At the ML-r2SCAN meta-GGA level, La2Ga2Ge4PdPt [I-4m2] shows an E_coh per atom of 4.60 eV per atom.
At the ML-r2SCAN meta-GGA level, Zr7V7In12Sn [Pnma] shows an E_coh per atom of 4.19 eV per atom.
According to ML-r2SCAN meta-GGA, BaAs3 [C2/m] has an E_coh per atom of 3.47 eV per atom.
According to ML-r2SCAN meta-GGA, PtHg2O4 [Pbam] has an E_coh per atom of 3.12 eV per atom.
According to ML-r2SCAN+rVV10, SrAg2Br4 [Pm] has an E_coh per atom of 3.25 eV per atom.
According to ML-r2SCAN meta-GGA, Sr2Lu12Co2Si7 [Fmm2] has an E_coh per atom of 4.85 eV per atom.
At the ML-r2SCAN meta-GGA level, Fe4CoPtB2 [I4/mcm] shows an E_coh per atom of 5.32 eV per atom.
At the ML-r2SCAN+rVV10 level, ordered AlSb0.75As0.25 [C2] shows an E_coh per atom of 3.61 eV per atom.
At the ML-r2SCAN meta-GGA level, Ca2RuPt3Sn4 [P-4m2] shows an E_coh per atom of 4.74 eV per atom.
According to ML-r2SCAN meta-GGA, Sc2Mg4N [P-3m1] has an E_coh per atom of 3.47 eV per atom.
At the ML-r2SCAN+rVV10 level, Te9Ga [P4/nmm] shows an E_coh per atom of 2.58 eV per atom.
At the ML-r2SCAN+rVV10 level, Al2Sn2O5 [C2/m] shows an E_coh per atom of 5.61 eV per atom.
At the ML-r2SCAN+rVV10 level, MnMo6Te6 [C2/m] shows an E_coh per atom of 4.49 eV per atom.
At the ML-r2SCAN meta-GGA level, ThNi2Sn2 [P4/nmm] shows an E_coh per atom of 4.93 eV per atom.
At the ML-r2SCAN meta-GGA level, Hf2NbO3 [Pbam] shows an E_coh per atom of 7.37 eV per atom.
According to ML-r2SCAN meta-GGA, LiGa3SnAs2 [Imm2] has an E_coh per atom of 3.10 eV per atom.